# Neural-network predictions for materials that may not exist

Calculations on rhombohedral RbDyS$_{2}$ (10$\bar{1}$4)/monoclinic La$_{2}$Si$_{2}$O$_{7}$ (011) with ML-r²SCAN+rVV10 (remark: this method failed a lab check) yield a separation work of 0.86 J/m^2.

With ML-r²SCAN+rVV10, we obtain for P63/mmc Ru(10-11) on P42/mnm SnO2(110), fit 2 (remark: this method failed a lab check) a separation work of 2.05 J/m^2.